{"compound": "Ag₅Bi₄Si₄O₁₆F", "space_group": "#82", "method": "ML-DFT-HSE06", "refractive index n": 1.98}
{"compound": "Ce2Th4In6O21", "space_group": "Pnnm", "method": "ML-r2SCAN+U and HSE06", "refractive index n": 2.10}
{"compound": "FePtO₃", "space_group": "#1", "method": "ML-DFT-HSE06", "refractive index n": 2.75}
{"compound": "Ag2MnGeS4", "space_group": "Pmn21", "method": "ML-r2SCAN and PBEsol+U", "refractive index n": 2.66}
{"compound": "BaLaMgNbO6", "space_group": "P-1", "method": "ML-DFT-r2SCAN", "refractive index n": 2.12}
{"compound": "AcH₂At", "space_group": "#4", "method": "ML-r2SCAN and r2SCAN+rVV10", "refractive index n": 2.30}
{"compound": "CuAlP₂S₆", "space_group": "#146", "method": "ML-r2SCAN and r2SCAN+rVV10", "refractive index n": 2.49}
{"compound": "LiAgGa₂O₄", "space_group": "#82", "method": "ML-r2SCANh, of the electrons alone, at long wavelengths", "refractive index n": 1.90}